Calculated results with some random noise added

[approximate DFT-HSE06] monoclinic HfO2 (P21/c), Sn on Hf's site next to interstitial O: Ec − ε(+2/+1) = 4.77 eV